Properties predicted by machine learning for possibly hypothetical materials (not simulated directly).

Q: What does ML-HSE06+SOC give for the Hg0.25Cd0.5625Mg0.1875Te/HgMgTe (Hg fraction 0.5625) heterojunction, strained to CdTe (001) (remark: this method failed a lab check)?
A: The valence band offset ΔEv (positive if lower in Hg0.5625Mg0.4375Te) is 0.0 eV.